Surrogate-model predictions

With estimated HSE, we obtain for W on Ga's site next to interstitial Fe in β-Ga2O3 (space group C2/m) an Eb for EF at midgap (> 0 is attractive) of -0.72 eV.

With surrogate HSE, we obtain for Ge on Zr's site next to Si on Zr's site in monoclinic ZrO2 (space group P21/c) an Eb for (Ge_Zr-Si_Zr)′′′′ formed from Ge_Zr′′ + Si_Zr′′ (> 0 is attractive) of -0.24 eV.

Calculations on Ca on Ge's site next to Mg on Ge's site in alpha-quartz GeO2 (space group P3121) with ML-estimated HSE yield an Eb for (Ca_Ge-Mg_Ge)′′′′ formed from Ca_Ge′′ + Mg_Ge′′ (> 0 is attractive) of -2.27 eV.

With surrogate HSE, we obtain for Zr on Al's site next to interstitial Fe in rhombohedral LaAlO3 (space group R-3c) an Eb for neutral pair from neutral constituents (> 0 is attractive) of 0.3 eV.

With ML-estimated HSE, we obtain for Mn replacing W adjacent to a Se vacancy in 2H-Se2W an Eb for (Mn_W-V_Se)^{×} formed from Mn_W^{×} + V_Se^{×} (> 0 is attractive) of 0.41 eV.

Calculations on Cl replacing N adjacent to a N vacancy in AlN with ML-estimated HSE yield an Eb for (Cl_N-V_N)^{•••} formed from Cl_N^{••} + V_N^{•} (> 0 is attractive) of -0.74 eV.

Calculations on interstitial Li next to interstitial Na in ZrSiO4 (space group I41/amd) with ML-HSE yield an Eb for (Li_i-Na_i)^{••} formed from Li_i^{•} + Na_i^{•} (> 0 is attractive) of -0.21 eV.

With ML-estimated HSE, we obtain for Be replacing B adjacent to Sc replacing B in h-BN an Eb for (Be_B-Sc_B)^{•} formed from Be_B^{×} + Sc_B^{•} (> 0 is attractive) of 1.3 eV.

Calculations on Fe on Mg's site next to Li on Mg's site in MgO (space group Fm-3m) with ML-HSE yield an Eb for (Fe_Mg-Li_Mg)^{×} formed from Fe_Mg^{•} + Li_Mg′ (> 0 is attractive) of 0.56 eV.

With surrogate HSE, we obtain for Ba replacing Hf adjacent to the Be interstitial in baddeleyite-type HfO2 an Eb for (Ba_Hf-Be_i)^{×} formed from Ba_Hf′′ + Be_i^{••} (> 0 is attractive) of 1.41 eV.

With ML-predicted HSE, we obtain for Re replacing Ga adjacent to the C interstitial in GaSb an Eb for neutral pair from neutral constituents (> 0 is attractive) of 1 eV.

With surrogate HSE, we obtain for Si on O's site next to interstitial Cu in cubic Sc2O3 (space group Ia-3) an Eb for (Si_O-Cu_i)^{•} formed from Si_O^{×} + Cu_i^{•} (> 0 is attractive) of 1.05 eV.

Calculations on As replacing Ge adjacent to O replacing Si in zinc-blende Si0.5Ge0.5 (space group F-43m) (modeled as an ordered alloy) with estimated HSE yield an Eb for (As_Ge-O_Si)^{•} formed from As_Ge^{•} + O_Si^{×} (> 0 is attractive) of 0.96 eV.

With ML-predicted HSE, we obtain for Ga replacing Al adjacent to Sn replacing Al in sapphire (Al2O3) an Eb for (Ga_Al-Sn_Al)^{•} formed from Ga_Al^{×} + Sn_Al^{•} (> 0 is attractive) of 0.03 eV.

With surrogate HSE, we obtain for La on Ga's site next to Li on Ga's site in wurtzite GaN (space group P63mc) an Eb for neutral pair from neutral constituents (> 0 is attractive) of 0.93 eV.

With surrogate HSE, we obtain for Ge replacing Ga adjacent to the F interstitial in GaInO4Zn (space group P2/m) (modeled as an ordered alloy) an Eb for EF at the CBM (> 0 is attractive) of 0.38 eV.

Calculations on Ge replacing Ce adjacent to the Cu interstitial in ceria (CeO2) (space group Fm-3m) with ML-predicted HSE yield an Eb for neutral pair from neutral constituents (> 0 is attractive) of 1.3 eV.

Calculations on Au replacing C adjacent to the N interstitial in 4H-CSi with ML-predicted HSE yield an Eb for EF at the CBM (> 0 is attractive) of 0.03 eV.

With ML-estimated HSE, we obtain for Lu replacing Si adjacent to S replacing O in α-quartz O2Si an Eb for (Lu_Si-S_O)^{••} formed from Lu_Si^{•} + S_O^{•} (> 0 is attractive) of 3.52 eV.

With estimated HSE, we obtain for Ga replacing O adjacent to the Fe interstitial in hexagonal La2O3 an Eb for (Ga_O-Fe_i)^{×} formed from Ga_O′ + Fe_i^{•} (> 0 is attractive) of 1.08 eV.

With surrogate HSE, we obtain for Cu replacing Hf adjacent to Fe replacing Si in HfO4Si (space group I41/amd) an Eb for (Cu_Hf-Fe_Si)′′′ formed from Cu_Hf′′ + Fe_Si′ (> 0 is attractive) of 0.12 eV.

With ML-predicted HSE, we obtain for P replacing Si adjacent to the Mn interstitial in sinoite (N2OSi2) an Eb for EF at the VBM (> 0 is attractive) of -1.55 eV.

With surrogate HSE, we obtain for Cd on Hf's site next to Fe on Hf's site in HfZrO4 (space group Pc) (an ordered alloy) an Eb for (Cd_Hf-Fe_Hf)^{••} formed from Cd_Hf^{•} + Fe_Hf^{•} (> 0 is attractive) of 0.25 eV.

With ML-predicted HSE, we obtain for C replacing O adjacent to the Li interstitial in cubic O3Y2 an Eb for (C_O-Li_i)^{•••••} formed from C_O^{••••} + Li_i^{•} (> 0 is attractive) of -0.73 eV.